formula	space group	method	bulk modulus B0 [GPa]
rhombohedral Ca5Ta4CdO16	R-3m	ML-r2SCAN meta-GGA	153